# Estimates from a network trained on simulations (not calculations)

crystal  symmetry  theory  largest clamped film e31f [C/m²]
CaRh2SnO6  Amm2  ML-r²SCAN  0.82
Nb3Bi(PO4)6  R3  ML-r²SCAN  0.267
ZnIn3PTe4  P1  ML-r2SCAN+rVV10 and r2SCAN  0.129
SrCdSiSe4  Ama2  ML-r2SCAN+rVV10 and r2SCAN  0.206
HgZn4Te4Se  Imm2  ML-r2SCAN+rVV10 and r2SCAN  0.058
VBi2PO8  I-4m2  ML-r²SCAN  2.42
BiSb2P3Se9S3  P1  ML-r2SCAN+rVV10 and r2SCAN  0.48
ScTaV2O6  R3  ML-r2SCAN+U and HSE06  0.80
MgBe5N4  R3m  ML-r²SCAN  0.70
BaSr(CO3)2  P321  ML-r²SCAN  0.051
ZnAlGaTeO3  P1  ML-r2SCAN+rVV10 and r2SCAN  0.49
Ba2FeCu2BiB2O10  P4bm  ML-r2SCAN and HSE06  0.61
HfSnTeSe3  Cmc2_1  ML-r2SCAN+rVV10 and r2SCAN  0.273
Sc3B7O13Cl  F-43c  ML-r2SCAN+U and HSE06  0.78
Sr2CuSi12AuN18  I-42d  ML-r²SCAN  0.68
ZnInAsSe  R3m  ML-r2SCAN+rVV10 and r2SCAN  0.065